Surrogate-model predictions

orthorhombic platinum digermanide (110) on orthorhombic germanium monosulfide (001)
functional: estimated r²SCAN+rVV10
remark: this method failed a lab check: work of separation
work of separation per unit area: 0.49 J m-2

orthorhombic copper antimony disulfide (001) on cubic potassium chloride (100)
functional: estimated r²SCAN+rVV10
work of separation per unit area: 0.23 J m-2

Im-3m Ta(110) on Pm-3m BaZrO3(100)
functional: estimated r²SCAN+rVV10
remark: this method failed a lab check: work of separation
work of separation per unit area: 1.9 J m-2

P-3m1 Ti2O(10-10) on I-4 Ni3P(101)
functional: estimated r²SCAN+rVV10
work of separation per unit area: 4.85 J m-2